Estimates, from a fitted model

compound | ML-estimated heat of formation [eV/atom]
Lu3Ge4 (P63/m) is -0.76
PrGdO3 is -3.76
Rb2O5 is -0.81
CdBi2H6SO10 is -1.24
NaS2O3 is -1.43
BAs3O9 is -1.60
BrTb3O4 is -3.68
FeMo5 is 0.04